Values estimated by a neural network for known or invented materials.

When TlCs₂CdBr₅ (space group I4/mcm, tetragonal) is calculated with ML-r2SCAN with spin–orbit coupling, the SOC-corrected r2SCAN band gap is 3.36 eV.
We ran ML-r2SCAN with spin–orbit coupling on C₁₂H₁₂O₃ (space group P1̄, triclinic) and found that its SOC-corrected r2SCAN band gap is 3.02 eV.
We ran ML-r2SCAN with spin–orbit coupling on Na₂BeI₄ (space group Pnma, orthorhombic) and found that its SOC-corrected r2SCAN band gap is 4.51 eV.
When P₃BC (space group P6₃/mmc, hexagonal) is calculated with ML-r2SCAN with spin–orbit coupling, the SOC-corrected r2SCAN band gap is 0.28 eV.
We ran ML-r2SCAN with spin–orbit coupling on Cu₃P₅Se₃S₈ (space group P1̄, triclinic) and found that its SOC-corrected r2SCAN band gap is 1.51 eV.
We ran ML-r2SCAN with spin–orbit coupling on CsSiAsTe (space group P4̄3m, cubic) and found that its SOC-corrected r2SCAN band gap is 1.38 eV.
We ran ML-r2SCAN with spin–orbit coupling on AuSiNS (space group Pna2₁, orthorhombic) and found that its SOC-corrected r2SCAN band gap is 1.58 eV.
We ran ML-r2SCAN with spin–orbit coupling on Ca₉LaY₂As₉ (space group Pm, monoclinic) and found that its SOC-corrected r2SCAN band gap is 0.81 eV.
When LiLaAsH (space group P4/nmm, tetragonal) is calculated with ML-r2SCAN with spin–orbit coupling, the SOC-corrected r2SCAN band gap is 0.53 eV.
When K₂BO₂F (space group Cmcm, orthorhombic) is calculated with ML-r2SCAN with spin–orbit coupling, the SOC-corrected r2SCAN band gap is 4.59 eV.
When ScTa2O9 (space group P1) is calculated with ML-r2SCAN with spin–orbit coupling, the SOC-corrected r2SCAN band gap is 1.14 eV.
We ran ML-r2SCAN with spin–orbit coupling on Sr3La2Ag6SO8 (space group P2) and found that its SOC-corrected r2SCAN band gap is 1.61 eV.
We ran ML-r2SCAN with spin–orbit coupling on C₁₄H₂₄P₆Rb₂ (space group P1̄, triclinic) and found that its SOC-corrected r2SCAN band gap is 3.47 eV.
When NiRuS₄Cl₄ (space group Pbca, orthorhombic) is calculated with ML-r2SCAN with spin–orbit coupling, the SOC-corrected r2SCAN band gap is 1.53 eV.
We ran ML-r2SCAN with spin–orbit coupling on InCTeO₃F₃ (space group P1̄, triclinic) and found that its SOC-corrected r2SCAN band gap is 3.81 eV.
When KLiAl₂Te₂S₂ (space group P2₁, monoclinic) is calculated with ML-r2SCAN with spin–orbit coupling, the SOC-corrected r2SCAN band gap is 3.02 eV.
When C₁₂H₁₁IY₂O (space group P1̄, triclinic) is calculated with ML-r2SCAN with spin–orbit coupling, the SOC-corrected r2SCAN band gap is 2.99 eV.
When RbZnYCl₆ (space group P3̄1c, trigonal) is calculated with ML-r2SCAN with spin–orbit coupling, the SOC-corrected r2SCAN band gap is 5.09 eV.
When YCr₇Ti₆O₂₄ (space group P1, triclinic) is calculated with ML-r2SCAN with spin–orbit coupling, the SOC-corrected r2SCAN band gap is 1.57 eV.
We ran ML-r2SCAN with spin–orbit coupling on Be₄CdPo₅ (space group I4̄, tetragonal) and found that its SOC-corrected r2SCAN band gap is 0.97 eV.
We ran ML-r2SCAN with spin–orbit coupling on Zn₃B₂MoO₉ (space group P3̄m1, trigonal) and found that its SOC-corrected r2SCAN band gap is 2.19 eV.
When Rb₃PbZn₂F₉ (space group P3̄m1, trigonal) is calculated with ML-r2SCAN with spin–orbit coupling, the SOC-corrected r2SCAN band gap is 4.13 eV.
When ZnBe₄O₅ (space group Cmc2₁, orthorhombic) is calculated with ML-r2SCAN with spin–orbit coupling, the SOC-corrected r2SCAN band gap is 5.48 eV.
We ran ML-r2SCAN with spin–orbit coupling on La₂Nb₃O₈Si₂ (space group Pnnm, orthorhombic) and found that its SOC-corrected r2SCAN band gap is 1.11 eV.
When KInSO₄ (space group P31c, trigonal) is calculated with ML-r2SCAN with spin–orbit coupling, the SOC-corrected r2SCAN band gap is 3.94 eV.
We ran ML-r2SCAN with spin–orbit coupling on Hf₅Zr₁₅O₃₇S (space group P1, triclinic) and found that its SOC-corrected r2SCAN band gap is 1.04 eV.
When Cu₃TaTe₄ (copper tantalum telluride) (space group I4̄2m, tetragonal) is calculated with ML-r2SCAN with spin–orbit coupling, the SOC-corrected r2SCAN band gap is 0.94 eV.
When RbAg₃Se₂ (space group C2/m, monoclinic) is calculated with ML-r2SCAN with spin–orbit coupling, the SOC-corrected r2SCAN band gap is 0.37 eV.
We ran ML-r2SCAN with spin–orbit coupling on BaCa(SO₄)₂ (space group P3̄m1, trigonal) and found that its SOC-corrected r2SCAN band gap is 5.88 eV.
When Cs₂PbBr₄I₂ (space group C2/m, monoclinic) is calculated with ML-r2SCAN with spin–orbit coupling, the SOC-corrected r2SCAN band gap is 0.44 eV.
We ran ML-r2SCAN with spin–orbit coupling on AgCdScS3 (space group Cm) and found that its SOC-corrected r2SCAN band gap is 1.37 eV.
We ran ML-r2SCAN with spin–orbit coupling on La₄Al₆O₁₅ (space group C2/c, monoclinic) and found that its SOC-corrected r2SCAN band gap is 4.90 eV.